Within ML-r²SCAN, the RhIn/GaN (10-10) interface is found to have a specific interface energy γi of 1.65 J/m^2.
Ti16CrFe15 in P4/mmm, no. 123 was studied in ML-r²SCAN, where its predicted VBM–CBM gap equals 0.00 eV.